Rough figures, taken from calculations and perturbed at random

polar orthorhombic hafnium dioxide in No. 29, Ti_Hf-Sc_Hf by approximate HSE06 → pair binding energy (isolated defects minus complex) for (Sc_Hf-Ti_Hf)⁻³ formed from Sc_Hf⁻¹ + Ti_Hf⁻² -0.19 eV
4H-silicon carbide, Va_Si-N_C by approximate HSE06 (remark: N_C–v_Si can rearrange into a lower defect; v_Si can rearrange into a lower defect) → pair binding energy (isolated defects minus complex) for E_F at the VBM 0.56 eV
zincblende gallium(III) arsenide in No. 216, Si_Ga-B_Ga by approximate HSE06 → pair binding energy (isolated defects minus complex) for E_F at midgap 0.15 eV